Machine-learning estimates, not calculations

Crystal & Method & Interfacial work of separation [J m-2] \\
\hline
Ru (10-10)/YGa2 (10-11) interface & estimated r²SCAN+rVV10 & 3.73 \\